La4YTe5 (I4/m); ML-r2SCAN+rVV10; reflectance at the dip minimum 11.7 %
Mg2In2Se5 (P-3m1), at T = 300 K; ML-r2SCAN+rVV10; four-phonon share of heat-carrying phonon scattering in per cent 12.4
Ga2NiCoO6 (R-3); ML-r2SCAN+U shifted to the HSE06 gap; birefringence at a wavelength of 589 nm 0.34
HgxMg1−xS (x = 0.25)/InxAl1−xAs (x = 0.1875) interface, (110) orientation, at the in-plane lattice constant of GaAs; ML-HSE06 + spin-orbit coupling; estimated energy gap of In0.1875Al0.8125As 1.74 eV